Estimated by a model fitted to DFT

ML-estimated HSE06 predicts that B on Hf's site next to Ni on Hf's site in HfO2 in Pca21 (remark: shallow levels aren't counted) has a charge-state transition level (+1/0) referenced to the VBM of 0.94 eV.
ML-predicted HSE06 gives a complex of antisite carbon on the silicon sublattice and indium at the silicon position in 3C-SiC (remark: shallow levels aren't counted) a charge-state transition level (0/-1) referenced to the VBM of 0.62 eV.